Surrogate-model predictions

- Cmcm YSi(001) on Pm-3m NdZn(110): ML-predicted r²SCAN+rVV10 separation work 1.91 J/m2
- hexagonal TaB2(10-12) on an orthorhombic IrGe(001) substrate: ML-predicted r²SCAN+rVV10 separation work 3.66 J/m2
- rhombohedral Bi(0001) on a cubic ScPt3(100) substrate: ML-predicted r²SCAN+rVV10 separation work 2.18 J/m2
- Im-3m Cr(100) on Pbcm CaNb2O4(010): ML-predicted r²SCAN+rVV10 (remark: this method failed a lab check: work of separation) separation work 0.54 J/m2
- orthorhombic FeB(110) on a rhombohedral CsICl2(01-12) substrate: ML-predicted r²SCAN+rVV10 (remark: this method failed a lab check: work of separation) separation work 0.9 J/m2
- cubic Mg2Ge(110) on a tetragonal CdZnTe2(100) [zincblende (110)] substrate: ML-predicted r²SCAN+rVV10 separation work 1.28 J/m2
- I4/mcm Co2B(110) on R-3c AlF3(01-12): ML-predicted r²SCAN+rVV10 (remark: this method failed a lab check: work of separation) separation work 0.77 J/m2
- monoclinic TaAs2(10-1) on a L21 Co2FeAl(111) substrate: ML-predicted r²SCAN+rVV10 separation work 3.17 J/m2
- CsCl-type LiTl(100) on a tetragonal Ag2BaGeS4(001) substrate: ML-predicted r²SCAN+rVV10 (remark: this method failed a lab check: work of separation) separation work 0.94 J/m2
- P-3m1 SnS2(0001) on P63mc ZnS(10-10): ML-predicted r²SCAN+rVV10 separation work 0.3 J/m2
- cubic ZrB12(111) on a L12 NbRh3(111) substrate: ML-predicted r²SCAN+rVV10 separation work 5.93 J/m2
- C2/m Ni3Sn4(001) on Cmc21 Rb2S3(110): ML-predicted r²SCAN+rVV10 (remark: this method failed a lab check: work of separation) separation work 0.6 J/m2
- Fm-3m ScS(100) on Fm-3m LaMg3(100): ML-predicted r²SCAN+rVV10 separation work 1.16 J/m2
- NaTl-type LiGa(110) on a C15 LuIr2(110) substrate: ML-predicted r²SCAN+rVV10 separation work 3.19 J/m2
- rutile RuO2(100) on a cubic ZrRu(110) substrate: ML-predicted r²SCAN+rVV10 separation work 5.08 J/m2
- fcc Rh(100) on a tetragonal K2PtCl4(001) substrate: ML-predicted r²SCAN+rVV10 (remark: this method failed a lab check: work of separation) separation work 0.33 J/m2